Estimates, from a fitted model

Columns: ML-estimated Vickers hardness H_V [GPa]; ML-estimated thermal expansion coefficient [10⁻⁶/K]; ML-estimated thermal conductivity [W/(m K)]; ML-estimated Debye temperature [K]
PtMn₂ | 3.9 14 33 332
FeCoNiRh | 1.8 11 80 386
Al₉InLi₁₀ | 2.5 24 21 431
Mn0.85Co0.15Se2 | 2.8 15 1.8 257
YGa₂C₂ | 7.4 10 17 501
Co₀.₉₅Cd₀.₀₅Cr₂O₄ | 12 7.2 8 571
Ti₀.₈₄W₀.₁₆C | 33 7.7 30 803
Al₁.₀₈V₀.₀₄₂Te₀.₈₂P₀.₀₅₈ | 2.2 13 2.0 221
PtAu₄ | 1.3 13 180 180
SiC₁.₀₁₇Ga₀.₀₀₉B₀.₀₀₆ | 29 2.5 170 1078
BaGa0.36Ge0.64 | 2.3 17 0.8 194
Hf₂BiC | 5.2 9 22 263
Cu₁.₀₀₁Bi₀.₉₇Pt₀.₈₃Pd₀.₁₄Ag₀.₀₉₉S₂.₉₆ (P2₁2₁2₁) | 1.5 10 1.0 211
Mn14Nb3C8 | 12 11 12 561
Zr₁₀Al₆Si | 9 10 10 362
Rb4Rh2O5 (C2/c) | 2.9 24 1.9 209
Fe5SiO2 | 8 12 7.6 455
BaSc₃ | 1.2 14 4.3 223
SmPdSe | 3.3 14 6.5 221
SrCd(SiO₃)₂ | 6.6 9 3.2 466
V₀.₅Co₀.₅B₂ | 21 7.6 33 905
SrLaAgS₃ | 2.1 14 1.1 260
Zn₆GePd₃O₁₄ | 8 9 4.1 428
TbMn5Sn6V | 3.6 16 7.1 319
KCs₃(IrO₃)₂ | 3.6 22 1.4 195
AlBZr (Cmcm) | 10 9 43 662
Bi₂PbS₂O₂ | 1.1 16 0.9 198
Cl₄.₉BrF₀.₁ | 0.49 45 0.9 142
Zr₄.₁₆Nb₀.₈₄Si₃ | 12 9 26 457
KTl₃PbBr₆ | 0.34 33 0.26 110
As4Ge24 | 5.3 9 3.7 320
In₀.₉₆S₀.₀₄ | 0.51 27 25 126